Surrogate-model predictions

formula & theory & remark & work of separation [J/m²] \\
\hline
IrGe (001)/NbRh$_3$ (100) & ML-r2SCAN+rVV10 & - & 4.04 \\
Ti (10$\bar{1}$1)/RbLaO$_2$ (10$\bar{1}$4) & ML-r2SCAN+rVV10 & this method failed a lab check: work of separation & 1.52 \\
Ca(111) on NiSi2(110) (fluorite structure) & ML-r2SCAN+rVV10 & this method has passed no lab check, and failed one on pairs that react & 2.28 \\
Pb$_3$O$_4$ (110)/YVO$_4$ (100) & ML-r2SCAN+rVV10 & - & 0.62 \\
HfTe$_5$ (010)/Bi$_2$O$_2$S (021) & ML-r2SCAN+rVV10 & this method failed a lab check: work of separation & 0.37 \\
R-3c Al2O3(01-12) on P213 RuSi(110) & ML-r2SCAN+rVV10 & - & 1.15 \\
Ru (10$\bar{1}$0)/hexagonal La (0001) & ML-r2SCAN+rVV10 & - & 4 \\
SiC (100) (F$\bar{4}$3m)/OsP$_2$ (101) & ML-r2SCAN+rVV10 & - & 3.95 \\
cubic GeTe (100)/MgWO$_4$ (010) & ML-r2SCAN+rVV10 & - & 0.28 \\
Zr$_5$Ge$_3$ (10$\bar{1}$0)/AlInAs$_2$ (112) [zincblende (110)] & ML-r2SCAN+rVV10 & this method failed a lab check: work of separation & 2.45 \\
K (110)–LiGaO$_2$ (100) (β-NaFeO2 structure) interface & ML-r2SCAN+rVV10 & this method failed a lab check: a work of adhesion's change between two substrates & 1.14 \\
Nb$_3$S$_4$ (10$\bar{1}$0)/ScPt$_3$ (110) & ML-r2SCAN+rVV10 & - & 2.43 \\
Cu (111)–GaN (11$\bar{2}$0) (wurtzite structure) interface & ML-r2SCAN+rVV10 & this method failed its lab check & 1.77 \\
As$_2$Te$_3$ (201)/TbN (100) & ML-r2SCAN+rVV10 & - & 0.57 \\
Ir$_3$Ge$_7$ (100)/RuAs$_2$ (101) & ML-r2SCAN+rVV10 & this method failed a lab check: work of separation & 2.31 \\
CaAg (111)/Au (100) & ML-r2SCAN+rVV10 & - & 2.54 \\